Estimated by a model fitted to DFT

1. C2/c Pd$_5$B$_2$ (100)/Pm$\bar{3}$m TiTc (110) interface: ML-r2SCAN+rVV10 work of separation 4.13 J/m²
2. Fm$\bar{3}$m Au (110)/P6$_3$/mcm Hf$_5$Ge$_3$ (10$\bar{1}$1) interface: ML-r2SCAN+rVV10 work of separation 3.63 J/m²
3. R$\bar{3}$ MnTiO$_3$ (0001)/Cmc2$_1$ Al$_4$CO$_4$ (110) interface: ML-r2SCAN+rVV10 work of separation 1.48 J/m²
4. P6/mmm YCu$_5$ (10$\bar{1}$0)/I4/mcm TiSb$_2$ (110) interface: ML-r2SCAN+rVV10 work of separation 2.24 J/m²
5. Fm$\bar{3}$m ScSe (100)/Fm$\bar{3}$m Cu (111) interface: ML-r2SCAN+rVV10 work of separation 1.57 J/m²
6. Pm-3m LuMg(100) on P63/mmc V2AlC(10-10): ML-r2SCAN+rVV10 work of separation 2.45 J/m²
7. P4/nmm LaOF (101)/Fm$\bar{3}$m NaCl (110) interface: ML-r2SCAN+rVV10 work of separation 0.47 J/m²
8. V(110) on B-ended TiB2(0001) (aluminium diboride structure): ML-r2SCAN+rVV10 (remark: this method has passed no lab check, and failed one on pairs that react) work of separation 7.15 J/m²
9. Pnma PtSi (101)/Fm$\bar{3}$m Cu (100) interface: ML-r2SCAN+rVV10 work of separation 2.96 J/m²
10. Pm$\bar{3}$m ZrRu (110)/P6$_4$22 TaSi$_2$ (10$\bar{1}$1) interface: ML-r2SCAN+rVV10 work of separation 4.2 J/m²
11. Pm$\bar{3}$m Ni$_3$Ge (110)/R$\bar{3}$m PdCoO$_2$ (01$\bar{1}$5) interface: ML-r2SCAN+rVV10 work of separation 3.08 J/m²
12. P6$_3$/mmc La (0001)/R$\bar{3}$m B$_6$P (10$\bar{1}$1) interface: ML-r2SCAN+rVV10 (remark: this method failed a lab check: work of separation) work of separation 3.59 J/m²
13. Pm-3m TbHg(110) on P42/mnm CrO2(110): ML-r2SCAN+rVV10 work of separation 3.59 J/m²
14. Fm$\bar{3}$m Ir (100)/Fm$\bar{3}$m CaF$_2$ (111) interface: ML-r2SCAN+rVV10 (remark: this method failed a lab check: work of separation) work of separation 0.51 J/m²
15. Pnma Co2Si(100) on P42/mmc PtS(101): ML-r2SCAN+rVV10 (remark: this method failed a lab check: work of separation) work of separation 3.11 J/m²
16. Pm$\bar{3}$m FeCo (110)/P4/mcc TaTe$_4$ (100) interface: ML-r2SCAN+rVV10 work of separation 1.39 J/m²